Machine-learning estimates, not calculations

Compound; Symmetry; System; Functional; Result
CuAu-I ordered In₀.₅Ga₀.₅As; -; B–Si complex (B_Ga–Si_In), alloy in an ordered configuration; surrogate HSE06; complex binding energy (isolated defects minus complex) for Fermi level in the middle of the gap -0.13 eV
2H-molybdenum(IV) sulfide; P6₃/mmc, hexagonal; B–Co complex (B_Mo–Coᵢ); estimated HSE06; complex binding energy (isolated defects minus complex) for B_Mo[−1] + Coᵢ[+1] → (B_Mo–Coᵢ)[0] 1 eV
quartz (silicon(IV) oxide); P3₂21, trigonal; F–C complex (F_O–Cᵢ); ML-predicted HSE06; complex binding energy (isolated defects minus complex) for neutral defects 3.51 eV
zinc blende Si₀.₅Ge₀.₅; -; defect pair of an interstitial N atom and an interstitial vanadium atom, alloy in an ordered configuration; ML-predicted HSE06; complex binding energy (isolated defects minus complex) for Fermi level at the valence band maximum 1.04 eV
indium monophosphide (InP); -; F–N complex (F_P–N_P); estimated HSE06; complex binding energy (isolated defects minus complex) for F_P[0] + N_P[0] → (F_P–N_P)[0] 0.4 eV
gallium mononitride (GaN); -; Se–Cu complex (Se_N–Cuᵢ); ML-HSE06; complex binding energy (isolated defects minus complex) for Se_N[+1] + Cuᵢ[+2] → (Se_N–Cuᵢ)[+3] -0.94 eV
m-hafnium dioxide; -; Se–Cu complex (Se_O–Cuᵢ); ML-predicted HSE06; complex binding energy (isolated defects minus complex) for Se_O[0] + Cuᵢ[+2] → (Se_O–Cuᵢ)[+2] 0.49 eV
h-boron nitride; -; P–Co complex (P_N–Coᵢ); estimated HSE06; complex binding energy (isolated defects minus complex) for P_N[0] + Coᵢ[0] → (P_N–Coᵢ)[0] 1.4 eV
diamond-cubic Ge; Fd-3m; In on Ge's site next to Si on Ge's site; ML-HSE06; complex binding energy (isolated defects minus complex) for In_Ge[−1] + Si_Ge[0] → (In_Ge–Si_Ge)[−1] 0 eV
zircon-type hafnium(IV) silicate; -; Sn–Y complex (Sn_Hf–Y_Si); surrogate HSE06; complex binding energy (isolated defects minus complex) for Fermi level in the middle of the gap 0.39 eV
elemental silicon (Si); -; Co–Cu complex (Coᵢ–Cuᵢ); surrogate HSE06; complex binding energy (isolated defects minus complex) for Coᵢ[+1] + Cuᵢ[+1] → (Coᵢ–Cuᵢ)[+2] -0.18 eV
zinc-blende ZnS; F-43m; O on S's site next to interstitial Cl; ML-HSE06; complex binding energy (isolated defects minus complex) for O_S[0] + Clᵢ[−1] → (O_S–Clᵢ)[−1] 0.58 eV
hexagonal La2O3; P-3m1; Nb on La's site next to a vacancy of La; ML-HSE06; complex binding energy (isolated defects minus complex) for Nb_La[+2] + V_La[−1] → (Nb_La–V_La)[+1] 0.94 eV
4H-carborundum; P6₃mc, hexagonal; Cu–N complex (Cuᵢ–Nᵢ); estimated HSE06; complex binding energy (isolated defects minus complex) for Fermi level at the valence band maximum 0.13 eV
gallium monoarsenide (GaAs); -; Cu–Hf complex (Cu_Ga–Hf_Ga); ML-estimated HSE06; complex binding energy (isolated defects minus complex) for neutral defects 1.55 eV
α-Al2O3; R-3c; Cd on Al's site next to Li on Al's site; ML-estimated HSE06; complex binding energy (isolated defects minus complex) for Cd_Al[0] + Li_Al[0] → (Cd_Al–Li_Al)[0] 0.78 eV
aluminium nitride (AlN); -; Na–H complex (Na_Al–Hᵢ); ML-estimated HSE06; complex binding energy (isolated defects minus complex) for Na_Al[−1] + Hᵢ[+1] → (Na_Al–Hᵢ)[0] 1.9 eV
wurtzite beryllium monoxide; P6₃mc, hexagonal; Li–Sc complex (Li_Be–Sc_Be); ML-estimated HSE06; complex binding energy (isolated defects minus complex) for neutral defects 7.9 eV
rhombohedral lanthanum aluminum oxide; R3̄c, rhombohedral; Zr–Co complex (Zr_Al–Coᵢ); estimated HSE06; complex binding energy (isolated defects minus complex) for Zr_Al[+1] + Coᵢ[0] → (Zr_Al–Coᵢ)[+1] 0.27 eV
cubic yttrium(III) oxide; -; C–Co complex (Cᵢ–Coᵢ); estimated HSE06; complex binding energy (isolated defects minus complex) for Cᵢ[−1] + Coᵢ[+1] → (Cᵢ–Coᵢ)[0] 1 eV
cubic Sc2O3; Ia-3; As on Sc's site next to interstitial Fe; estimated HSE06; complex binding energy (isolated defects minus complex) for As_Sc[+1] + Feᵢ[+1] → (As_Sc–Feᵢ)[+2] 1.08 eV
quartz-type germanium oxide; -; As–W complex (As_O–W_Ge); ML-estimated HSE06; complex binding energy (isolated defects minus complex) for As_O[0] + W_Ge[+2] → (As_O–W_Ge)[+2] 1.14 eV
α-tin(II) oxide; -; La–Y complex (La_Sn–Y_Sn); ML-predicted HSE06; complex binding energy (isolated defects minus complex) for neutral defects 0.74 eV
monoclinic zirconium oxide; -; Cl–F complex (Clᵢ–Fᵢ); ML-estimated HSE06; complex binding energy (isolated defects minus complex) for neutral defects 1.85 eV
bixbyite indium sesquioxide; -; defect pair of Zr at the In position and an interstitial vanadium atom; estimated HSE06; complex binding energy (isolated defects minus complex) for neutral defects -0.32 eV
fluorite calcium difluoride; -; Si–F complex (Si_F–Fᵢ); ML-HSE06; complex binding energy (isolated defects minus complex) for neutral defects 5.26 eV
InGaZnO4; P2/m; interstitial H next to interstitial Li, an ordered alloy; ML-predicted HSE06; complex binding energy (isolated defects minus complex) for Hᵢ[+1] + Liᵢ[+1] → (Hᵢ–Liᵢ)[+2] -0.17 eV
cadmium(II) telluride (CdTe); -; Ti–Cu complex (Ti_Cd–Cuᵢ); ML-estimated HSE06; complex binding energy (isolated defects minus complex) for Ti_Cd[0] + Cuᵢ[+1] → (Ti_Cd–Cuᵢ)[+1] 0.24 eV
monoclinic gallia; -; Na–W complex (Na_Ga–W_Ga); surrogate HSE06; complex binding energy (isolated defects minus complex) for neutral defects 5.2 eV
magnesium monoxide (MgO); -; Na–Se complex (Na_Mg–Se_O); surrogate HSE06; complex binding energy (isolated defects minus complex) for Fermi level in the middle of the gap 0.05 eV
zinc monoxide (ZnO); -; Te–Li complex (Te_O–Liᵢ); surrogate HSE06; complex binding energy (isolated defects minus complex) for Te_O[0] + Liᵢ[+1] → (Te_O–Liᵢ)[+1] 0.27 eV
cubic cerium(IV) oxide; -; Sc–H complex (Sc_Ce–Hᵢ); ML-estimated HSE06; complex binding energy (isolated defects minus complex) for Sc_Ce[−1] + Hᵢ[+1] → (Sc_Ce–Hᵢ)[0] 0.66 eV